Calculated results with some random noise added

| Compound | Space group | Case | Functional | Binding energy (positive if they attract) (Ti_Hf(-1) + H_i(+1) → Ti_Hf–H_i(0)) [eV] |
|---|---|---|---|---|
| o-hafnium(IV) oxide | Pca21 | interstitial H complexed with Ti replacing Hf (H(i)–Ti(Hf)) | approximate HSE06 | 0.69 |